Read every value below as a machine-learned estimate of what the stated method would give, not as a calculation or measurement. Some random noise has been added.

With exchange and correlation described by estimated HSE06, the binding energy E_b for neutral defects (energy released on pairing) for S incorporated on the O sublattice neighboring the Co interstitial in B1 MgO is 1.2 eV.
We report the estimated r2SCAN relaxed work of separation for Ir(001) in contact with NaF(001) across an interface containing 9.6 atoms/nm² of hydrogen (remark: not checked against measurements) as about 0.09 J/m².
[estimated HSE06] The complex binding energy (neutral pair from neutral constituents, energy cost of separating the pair) for a gallium–molybdenum defect pair (Ga_Si–Mo_Si) in 4H-SiC is 1.10 eV.
Estimated r2SCAN+rVV10 | an interface holding 2.8 atoms of nitrogen per square nanometre between Cu(001) and Pd<sub>2</sub>Si(11-21) (remark: this method has passed no lab check, and failed one on pairs that react) | interfacial work of separation | 2.33 J/m²
In the estimated HSE06 description of the complex formed by copper at the germanium position and fluorine at the silicon position (CuGe–FSi) in zinc-blende Si0.5Ge0.5 (an ordered alloy), the binding energy (positive if they attract) (between neutral defects) is about 2.1 eV.
Estimated r2SCAN work of adhesion (energy per area to part the interface into relaxed surfaces, leaving the impurity where the energy is lower) for the AgMg(110)/W<sub>2</sub>B(101) interface after the addition of 0.19 ML of boron (remark: not checked against measurements): 2.4 J/m².
The pairing energy for neutral pair from neutral constituents (energy released on pairing) for a Cu–Mg defect pair (Cu_Si–Mg_Si) in Si (silicon), according to estimated HSE06, is about 1.72 eV.
The estimated r2SCAN functional places the segregation energy (final minus initial energy as the dopant leaves the semiconductor interior for the best interface site) for substitutional phosphorus sitting between the RhBi film and the Si(001) surface (remark: an idealized interface) at -1.0 eV.
